A fitted model's guesses for possibly hypothetical materials (not simulated directly):

Formula & Symmetry & System & Method & VBM depth below vacuum [eV] \\
\hline
(11-20)-oriented hexagonal Fe$_{2}$BrP$_{3}$O$_{12}$ surface & P6$_{3}$/m & from the bulk band edges & ML-hybrid DFT (HSE06) & 9.51 \\